According to ML-HSE06, the TiCeCa₂N₄(311̄) surface (space group P2/m, monoclinic) (from the bulk band edges) has an ionization potential of 3.55 eV.
According to ML-r²SCAN, Ni and Hf on each other's sites in NiHfP₂ (space group P4/nmm, tetragonal) (charge: 0) has an energy to exchange two nearby atoms of 3.31 eV.
At the ML-r²SCAN level, the VN–diamond(100) interface shows an interface energy of 3.58 J/m².
At the ML-HSE06 level, the Al₂MgSiN₄(100) surface (space group I4̄2m, tetragonal) (from the bulk band edges) shows an ionization potential of 7.07 eV.
According to an ML model of a learned potential, a-Si₃₄Sb₂₃Te₄₃ has a density of 4.77 g/cm³.
At the ML-HSE06 level, the (010) surface of AgAsS (space group Pnma) (from the bulk band edges) shows an ionization potential of 5.20 eV.
At the ML-r²SCAN level, Co and Sn on each other's sites in Sn₃Co₂Y₃ (space group Cmcm, orthorhombic) (charge: 0) shows an energy to exchange two nearby atoms of 1.67 eV.
At the ML-r2SCAN with HSE06 band edges level, the TiSb₂–6H-SiC(0001) interface (remark: this method failed a lab check) shows an electron barrier of 0.87 eV.